Surrogate-model predictions for real and hypothetical materials (not calculations):

L12 ScRh3(110)/cubic sodium selenide (110) junction, fit 3 by ML-r²SCAN+rVV10 (remark: this method failed a lab check) -> interfacial work of separation 1.5 J/m2
Y5Co2Sb (I4/mcm, no. 140) by ML-DFT-PBEsol -> ρ(300 K) 149 μΩ cm
Ta2MoSn (P42/mmc, no. 131), (210) face by ML-DFT (r2SCAN) -> surface energy σ 2.4 J/m2
film of rhombohedral ScAlCO(01-12) on tetragonal zinc diphosphide (001) by ML-r²SCAN+rVV10 with HSE06 band edges -> valence band lineup (ScAlCO measured from ZnP2) 0.9 eV
BiTa3O9 (P21/m), Bi and Ta on each other's sites, charge: 0 by ML-DFT (r2SCAN) -> swap energy ΔE_swap for two nearby atoms 3.1 eV
CaPtZn (Pnma, no. 62) by ML-DFT (r2SCAN) -> formation energy per atom -0.9 eV atom⁻¹
Ba2InTaS6 (P21/c) by ML-r²SCAN+rVV10 -> formation energy per atom -1.6 eV atom⁻¹
glassy Ga–Se–S (18 at.% Ga, 57 at.% Se and 25 at.% S) by ML-r²SCAN with HSE06's shift (remark: a learned potential made the glass; this method failed a lab check) -> estimated optical band gap (Tauc) 1.4 eV
Pd2OS (P-4m2, no. 115) by ML-hybrid DFT (HSE06) -> estimated band-gap energy 0.7 eV
NbPtNi (Cmcm, no. 63), (010) face by ML-DFT (r2SCAN) -> surface energy σ 2.2 J/m2
glassy SiMgYTaOx (Si:Mg:Y:Ta = 37:30:23:10) by ML-DFT (r2SCAN) (remark: a learned potential made the glass) -> estimated bandgap energy with band tails included 4.3 eV
Tl2ZrF7 (C2/c, no. 15), (001) face by ML-r²SCAN+rVV10 -> IP 7.6 eV
Ta3Au/gallium phosphide (001) stack by ML-r²SCAN with HSE06 band edges (remark: this method failed a lab check) -> Schottky barrier to the conduction band 1.1 eV
Hf2CoHg (P4/mmm, no. 123) by ML-DFT (r2SCAN) -> ρ(300 K) 36 μΩ cm
Na2Ga(SiO4)2·2H2O (P-1, no. 2) by ML-r²SCAN+U (remark: without LO-TO splitting) -> highest Γ-point phonon frequency 3738 cm^-1
Cs4Bi3AsBr8O (P-1, no. 2) by ML-r²SCAN+rVV10 -> m_h 1.5 m0
P-3m1 BaMg2As2(0001) on Cmcm TlI(010) by ML-r²SCAN+rVV10 (remark: this method failed a lab check) -> interfacial work of separation 0.5 J/m2
C (R-3m, no. 166), isolated Ag impurity by ML-r²SCAN+rVV10 -> solution enthalpy referenced to the pure solute element 7.5 eV
glassy AlPOx (Al:P = 66:34) by ML-r²SCAN+rVV10 (remark: a learned potential made the glass) -> tensile modulus 97 GPa
Fe16S7 (I-43m), (111) surface by ML-RPBE -> E_ads(H) from RPBE -0.5 eV
BaSnTeO6 (P312, no. 149), (0001) face by ML-DFT (r2SCAN) -> IP 4.6 eV
Cu6TaNbSe8 (P-4m2) by ML-DFT (r2SCAN) -> static relative permittivity 7
amorphous Zn36W34Ge30 oxide by ML-r²SCAN+rVV10 (remark: a learned potential made the glass) -> formation energy E_f -1.9 eV atom⁻¹
TiTaAg2 (Fm-3m, no. 225) by ML-DFT (r2SCAN) -> shear modulus 37 GPa